Estimated by a model fitted to DFT

ZrO2, Cr_i carrying total charge 0, monoclinic by surrogate HSE06 -> rate-limiting migration barrier 2.37 eV
WSe2 (P63/mmc), interstitial P diffusion, bulk 2H, charge -1 by estimated HSE06 -> hopping barrier for long-range diffusion 1.2 eV
YF3, mobile interstitial Zr with charge +2, orthorhombic by surrogate r2SCAN -> migration energy 1.71 eV
polar orthorhombic HfO2, Se_O with a neighbouring V_O with charge 0 by ML-r2SCAN -> rate-limiting migration barrier 2.93 eV
Al2O3 (C2/m), C in interstitial configuration, q = +2, θ-phase by estimated r2SCAN -> migration enthalpy 1.37 eV
GaN (P63mc), migration of interstitial niobium, wurtzite, charge +3 by estimated r2SCAN -> migration barrier 1.68 eV
ZnTe (F-43m), Ti migration by the vacancy mechanism, zinc-blende, on Zn's site, paired with a vacancy of Zn, charge 0 by ML-predicted r2SCAN -> activation energy for migration 1.52 eV
TiSi2 (Fddd), S hopping via vacancies, C54, on Ti's site, paired with a vacancy of Ti by ML-r2SCAN -> migration barrier 3.79 eV
SiC (P63mc), interstitial Mg atoms with charge +2, 4H by surrogate r2SCAN -> hopping barrier for long-range diffusion 2.36 eV
TiC (Fm-3m), Cd substituting C and migrating via a C vacancy, rock-salt by ML-r2SCAN -> migration barrier 4.63 eV
rutile SnO2, +2 state of interstitially diffusing Si by estimated r2SCAN -> migration barrier 1.12 eV
Si, -2 state of Si-site Sn with an adjacent Si vacancy, diamond-cubic by ML-predicted r2SCAN -> migration barrier 1.54 eV
AlAs (F-43m), Ar_int in charge state 0, zinc-blende by surrogate HSE06 -> diffusion barrier 1.2 eV
rock-salt MgO, Cu interstitial [0] by estimated r2SCAN -> rate-limiting migration barrier 0.44 eV
BN (F-43m), interstitial Br atoms carrying total charge +1, zinc-blende by ML-predicted r2SCAN -> migration barrier 2.85 eV
BeO, Ga(i) carrying total charge +3, wurtzite by ML-predicted HSE06 -> migration enthalpy 1.5 eV
La2O3, interstitial Nb atom [0], hexagonal by estimated HSE06 -> diffusion barrier 1.37 eV
garnet Y3Al5O12, +5 state of Sb in interstitial configuration by ML-predicted r2SCAN -> energy barrier for diffusion (excluding formation) 1.9 eV
hafnon, HfSiO4, 0 state of the S interstitial by ML-r2SCAN -> migration barrier 0.55 eV
BAs (F-43m), interstitial H, q = -1, zinc-blende by ML-HSE06 -> rate-limiting migration barrier 1.02 eV